Machine-learning estimates, not calculations

estimated r2SCAN+rVV10 gives Ti5Si4(001) (P41212)/AgI(100) (F-43m) (remark: this method failed a lab check: work of separation) an interfacial work of separation of 1.63 J m⁻².
estimated r2SCAN+rVV10 predicts that Co(10-11) (P63/mmc)/ZrTe(11-20) (P-6m2) has an interfacial work of separation of 2.52 J m⁻².
estimated r2SCAN+rVV10 predicts that Pt(001) on top of Ti-terminated Ti2SC(0001) (211 MAX structure) (remark: this method has passed no lab check, and failed one on pairs that react) has an interfacial work of separation of 6.54 J m⁻².
estimated r2SCAN+rVV10 predicts that AuSn(10-11) (P63/mmc)/SrS(100) (Fm-3m) (remark: this method failed a lab check: work of separation) has an interfacial work of separation of 0.78 J m⁻².
estimated r2SCAN+rVV10 gives BaTiO3(110) (P4mm)/AlF3(10-14) (R-3c) an interfacial work of separation of 1.85 J m⁻².
estimated r2SCAN+rVV10 predicts that Pm-3m LuPd(110) on I4/mmm Ca4P2O(001) (remark: this method failed a lab check: work of separation) has an interfacial work of separation of 1.18 J m⁻².
estimated r2SCAN+rVV10 predicts that Dy(0001) (P63/mmc)/Zr5Te4(110) (I4/m) has an interfacial work of separation of 1.77 J m⁻².
estimated r2SCAN+rVV10 predicts that Dy(10-11) (P63/mmc)/La2BiO2(103) (I4/mmm) has an interfacial work of separation of 1.75 J m⁻².
estimated r2SCAN+rVV10 gives Ti3AlC(100) (Pm-3m)/Ba3In2O6(001) (I4/mmm) (remark: this method failed a lab check: work of separation) an interfacial work of separation of 2.22 J m⁻².
estimated r2SCAN+rVV10 gives TaN(11-20) (P-62m)/LaMg2(100) (Fd-3m) an interfacial work of separation of 2.84 J m⁻².
estimated r2SCAN+rVV10 predicts that LaPd3(110) (Pm-3m)/WN(10-12) (P-6m2) has an interfacial work of separation of 3.79 J m⁻².
estimated r2SCAN+rVV10 predicts that Al(110) (Fm-3m)/MoSi2(110) (I4/mmm) has an interfacial work of separation of 2.41 J m⁻².
estimated r2SCAN+rVV10 gives PaAs2(001) (P4/nmm)/Pt(111) (Fm-3m) an interfacial work of separation of 3.23 J m⁻².
estimated r2SCAN+rVV10 gives LaGa2(0001) (P6/mmm)/TaN(10-10) (P-6m2) an interfacial work of separation of 2.79 J m⁻².
estimated r2SCAN+rVV10 predicts that MoTe2(0001) (P63/mmc)/KBr(110) (Fm-3m) has an interfacial work of separation of 0.22 J m⁻².
estimated r2SCAN+rVV10 predicts that P-1 Nb2Se9(001) on P-4m2 AlInP2(112) [zincblende (110)] has an interfacial work of separation of 0.39 J m⁻².